Machine-learning estimates, not calculations

- baddeleyite-type HfO2, Na on the Hf sublattice directly beside S substituting for O: ML-HSE06 binding energy in the neutral charge state 4.44 eV
- 4H-SiC, nearest-neighbor pair of substitutional tantalum on the carbon sublattice and scandium at a silicon site: ML-estimated HSE06 pair binding energy for a Fermi level at mid-gap 0.9 eV
- silicon, C_i interstitial paired with a Co_i interstitial: ML-estimated HSE06 binding energy (attraction positive) for C_i(-1) + Co_i(+1) → C_i–Co_i(0) 1.48 eV